Machine-learning estimates, not calculations

Task: estimate the surrogate HSE06 result for Sr replacing an Al atom next to substitutional Ti on the Al sublattice in wurtzite AlN.
Answer: fixed-charge binding energy for Sr_Al(-1) + Ti_Al(-1) → Sr_Al–Ti_Al(-2) -0.35 eV

Q: What does ML-predicted HSE06 give for the first-neighbour pair formed by a single K interstitial and Mg occupying one Zr site in HfZrO4 (Pc) (an ordered alloy)?
A: The binding energy (positive if they attract) (Mg_Zr(0) + K_i(+1) → Mg_Zr–K_i(+1)) is 0.74 eV.

Q: What does ML-HSE06 give for Sr on the Ga sublattice next to the Na_i defect in monoclinic Ga2O3?
A: The binding energy (positive if they attract) (Sr_Ga(0) + Na_i(+1) → Sr_Ga–Na_i(+1)) is 0.32 eV.

Task: estimate the ML-predicted HSE06 result for C on Se's site next to Mo on W's site in 2H-WSe2.
Answer: binding energy associated with C_Se(-2) + Mo_W(0) → C_Se–Mo_W(-2) -0.16 eV

Task: estimate the ML-predicted HSE06 result for an extra, interstitial Na atom beside substitutional P on the Si sublattice in 4H-SiC (P63mc).
Answer: binding energy (Fermi level at mid-gap) -0.51 eV

Q: What does ML-predicted HSE06 give for the Ge_Sn-V_O pair in rutile SnO2?
A: The binding energy associated with Ge_Sn(0) + v_O(+2) → Ge_Sn–v_O(+2) is 0.45 eV.

Task: estimate the surrogate HSE06 result for a complex of Te at a C site and interstitial Li in C (Fd-3m).
Answer: binding energy (positive if they attract) (Te_C(0) + Li_i(+1) → Te_C–Li_i(+1)) 2.05 eV

Task: estimate the estimated HSE06 result for substitutional Zn on the Be sublattice beside Mo in place of one Be atom in wurtzite BeO.
Answer: binding energy of the pair in charge state +1 0.16 eV

Q: What does ML-predicted HSE06 give for the nearest-neighbour configuration of Fe at a site normally held by Mo and N on the S sublattice in bulk 2H-MoS2?
A: The binding energy (positive if they attract) (Fe_Mo(0) + N_S(0) → Fe_Mo–N_S(0)) is 0.08 eV.

Task: estimate the estimated HSE06 result for the Mo_In-H_i complex in In0.5Ga0.5As, with In and Ga in alternate (001) planes (the real alloy is mostly random).
Answer: energy released by the reaction Mo_In(0) + H_i(+1) + e⁻ → Mo_In–H_i(0) 0.4 eV

Q: What does ML-HSE06 give for As on Sb's site next to I on Sb's site in zinc-blende GaSb?
A: The charge-conserving binding energy for As_Sb(0) + I_Sb(+2) → As_Sb–I_Sb(+2) is 0.05 eV.

Q: What does estimated HSE06 give for Y on Zr's site next to interstitial N in monoclinic ZrO2?
A: The binding energy (positive if they attract) (Y_Zr(-1) + N_i(+1) → Y_Zr–N_i(0)) is 0.5 eV.

Q: What does ML-estimated HSE06 give for the Be_i defect and Sn on the In sublattice on neighbouring sites in InGaZnO4 (P2/m) (an ordered alloy)?
A: The binding energy of the complex formed via Sn_In(+1) + Be_i(+2) + 2 e⁻ → Sn_In–Be_i(+1) is -0.66 eV.

Task: estimate the estimated HSE06 result for a titanium atom occupying a gallium site next to zinc replacing a gallium atom in zinc-blende GaAs.
Answer: stabilization energy of the pair in Ti_Ga(0) + Zn_Ga(-1) → Ti_Ga–Zn_Ga(-1) 0.04 eV

Q: What does ML-predicted HSE06 give for F at a P site paired with I substituting for P in zinc-blende InP?
A: The pair binding energy for a Fermi level at the conduction band's bottom is 0.77 eV.

Task: estimate the ML-HSE06 result for the first-neighbour pair formed by a single F interstitial and a single N atom replacing O in hexagonal La2O3 (P-3m1).
Answer: fixed-charge binding energy (q = +4) 1.91 eV

Q: What does ML-predicted HSE06 give for a Se_Si substitution paired with a Be interstitial in diamond cubic Si (Fd-3m)?
A: The association energy for Se_Si(0) + Be_i(0) → Se_Si–Be_i(0) is 0.87 eV.

Task: estimate the ML-predicted HSE06 result for the nearest-neighbour pair of the Cd_Si substitutional defect and the Zn-on-Si substitution in α-quartz SiO2.
Answer: reaction energy gain for Cd_Si(-1) + Zn_Si(-1) → Cd_Si–Zn_Si(-2) 0.33 eV

Q: What does estimated HSE06 give for As at a N site paired with Mg substituting for B in bulk hexagonal BN?
A: The binding energy (attraction positive) for As_N(0) + Mg_B(-1) → As_N–Mg_B(-1) is 0.16 eV.

Q: What does ML-predicted HSE06 give for the Ca-on-Sc substitution next to one Li atom in an interstitial position in C-type Sc2O3?
A: The binding energy (positive if they attract) (Ca_Sc(0) + Li_i(+1) → Ca_Sc–Li_i(+1)) is 0.15 eV.

Q: What does estimated HSE06 give for a Sc_Al substitution paired with substitutional Zn on the Al sublattice in alpha-Al2O3?
A: The binding energy associated with Sc_Al(0) + Zn_Al(0) → Sc_Al–Zn_Al(0) is 0.2 eV.

Task: estimate the ML-estimated HSE06 result for the Ti vacancy beside Zn on the Sr site in antiferrodistortive SrTiO3.
Answer: Fermi-level-dependent binding energy at mid-gap 0.26 eV

Q: What does surrogate HSE06 give for an As_Ge substitution paired with a Cr atom at an interstitial site in rutile GeO2 (P42/mnm)?
A: The binding energy evaluated at mid-gap is -0.57 eV.

Q: What does surrogate HSE06 give for substitutional Se on the S sublattice beside Hf on the W site in bulk 2H-WS2?
A: The binding energy (attraction positive) for Hf_W(-1) + Se_S(0) → Hf_W–Se_S(-1) is 0.04 eV.